Predictions of a model fitted to DFT for materials that may not exist (not calculations).

- AlTi₄N₃ (0001) [P6₃/mmc]/CaCd₂Sb₂ (0001) [P-3m1] interface: ML-r2SCAN+rVV10 (remark: this method failed a lab check) work of separation per unit area 2.37 J/m²
- I4/mcm Zr2Ni(110) on Fm-3m Cu(111): ML-r2SCAN+rVV10 (remark: this method failed a lab check) work of separation per unit area 3.46 J/m²
- VNi₃ (112) [I4/mmm]/InGaP₂ (100) [P-4m2] [zincblende (110)] interface: ML-r2SCAN+rVV10 (remark: this method failed a lab check) work of separation per unit area 2.80 J/m²
- LiH (100) [Fm-3m]/NiSi (001) [Pnma] interface: ML-r2SCAN+rVV10 (remark: this method failed a lab check) work of separation per unit area 1.32 J/m²
- Ima2 Ca2Ga2O5(010) on F-43m AlSb(110): ML-r2SCAN+rVV10 (remark: this method failed a lab check) work of separation per unit area 1.65 J/m²
- ZrAl₃ (001) [I4/mmm]/InSe (0001) [P6₃/mmc] interface: ML-r2SCAN+rVV10 (remark: this method failed a lab check) work of separation per unit area 0.86 J/m²
- K (110) [Im-3m]/BaHfN₂ (001) [P4/nmm] interface: ML-r2SCAN+rVV10 (remark: this method failed a lab check) work of separation per unit area 0.27 J/m²
- CrO₂ (101) [P4₂/mnm]/Nb₅Te₄ (110) [I4/m] interface: ML-r2SCAN+rVV10 (remark: this method failed a lab check) work of separation per unit area 1.58 J/m²
- NiS (02-21) [R3m]/KF (100) [Fm-3m] interface: ML-r2SCAN+rVV10 (remark: this method failed a lab check) work of separation per unit area 0.27 J/m²
- Pnma GeS(001) on R-3m PtCoO2(0001): ML-r2SCAN+rVV10 (remark: this method failed a lab check) work of separation per unit area 3.43 J/m²
- Sr₃V₂O₈ (01-15) [R-3m]/SrMg₂N₂ (0001) [P-3m1] interface: ML-r2SCAN+rVV10 (remark: this method failed a lab check) work of separation per unit area 0.90 J/m²
- Pd₄Se (100) [P-42₁c]/TiSi₂ (010) [Cmcm] interface: ML-r2SCAN+rVV10 (remark: this method failed a lab check) work of separation per unit area 4.46 J/m²
- P4/mmm BaNb7O9(001) on Immm Ti3B4(001), fit 2: ML-r2SCAN+rVV10 (remark: this method failed a lab check) work of separation per unit area 2.40 J/m²
- CaCl₂ (100) [Pnnm]/CaZn₂P₂ (10-11) [P-3m1] interface: ML-r2SCAN+rVV10 (remark: this method failed a lab check) work of separation per unit area 0.32 J/m²
- BaAl₂O₄ (0001) [P6₃22]/SrF₂ (111) [Fm-3m] interface: ML-r2SCAN+rVV10 (remark: this method failed a lab check) work of separation per unit area 1.14 J/m²
- P63/mmc Nb2AlC(0001) on Pnma BaCO3(001): ML-r2SCAN+rVV10 (remark: this method failed a lab check) work of separation per unit area 0.67 J/m²